crystal	symmetry	functional	remark	result
BiCa2Ba2SbPo	I4mm, no. 107	ML-r2SCAN and r2SCAN+rVV10	-	electronic part of the relative permittivity (ε_el) 9.2
Y2La4Ba3O12	Cm, no. 8	ML-DFT (r2SCAN)	-	predicted VBM–CBM gap 3.79 eV
NiSiO3	Pm-3m	ML-DFT (r2SCAN)	-	static ε_r 18.7
Cd(TeO)2(PO4)2	P21/c	ML-r2SCAN+U and HSE06	-	static ε_r 12.7
rhombohedral B6As(01-12) grown on hexagonal perovskite Ba5Nb4O15(0001)	-	ML-r2SCAN+rVV10	this method failed a lab check	ideal work of separation (W_sep) 0.96 J m⁻²
CdI2-type zinc dihydroxide	-	ML-r2SCAN+U+rVV10 and HSE06	-	electronic part of the relative permittivity (ε_el) 2.89
PaTaSiSnN6	C2/m, no. 12	ML-DD-RSH-CAM with spin-orbit coupling	-	predicted VBM–CBM gap 2.16 eV
MgIn–3C-SiC(100) interface	-	ML-r2SCAN with HSE06 band edges	this method failed a lab check	n-type Schottky barrier height 0.39 eV
RbC5H3O2Br4·2H2O	P1, no. 1	ML-r2SCAN+rVV10	without LO-TO splitting	top zone-centre optical mode 3302 cm-1
Sr5HgSc2Mo2O15	R-3m	ML-hybrid DFT (HSE06)	-	predicted VBM–CBM gap 2.85 eV
VP on InAlP2(001)	-	ML-DFT (r2SCAN)	-	interfacial energy σ 1.36 J m⁻²
Ti(0001) bonded to WO3(001)	-	ML-r2SCAN+rVV10 with HSE06 band edges	-	n-type Schottky barrier height 0.05 eV